Estimates, from a fitted model

For each compound: ML-estimated thermal conductivity [W/(cm K)]; ML-estimated atomic volume [Å³]
Mg2Ge0.21Si0.79 is 0.0409, 21.4
Zr3N0.79S0.5 is 0.057, 17.54
Mg3Ga2Si3O12 is 0.0399, 9.68
Mg0.2Cd0.8HI is 0.0075, 25.5
TiIr3Se8 (P42/nmc) is 0.0341, 19.48
Ce25Cu49P33 is 0.0221, 17.11
monoclinic MgO2 (P2_1/c) is 0.137, 9.49
LiY0.9Yb0.1F4 is 0.0473, 11.86
orthorhombic FeHS2 (Pmn2_1) is 0.062, 16.69
Sr(HS)2 is 0.0391, 20.2
Mg2Si0.47Ge0.53 is 0.0407, 21.5
Ba0.8Sr0.2F2 is 0.0314, 18.88
RbAg2I3 is 0.00164, 37.7
Cu3NbS3.86Se0.14 is 0.0364, 20.4
Cs3Tb10W4Br21 is 0.0074, 30.8
ZnInPb4 is 0.180, 27.6